Estimated by a model fitted to DFT

Task: estimate the estimated HSE06 result for a complex of an interstitial Co atom and the La-on-Hf substitution at nearest-neighbour separation in monoclinic HfO2 (P21/c) (remark: shallow levels aren't counted).
Answer: (+1/0) level measured from the valence band maximum 3 eV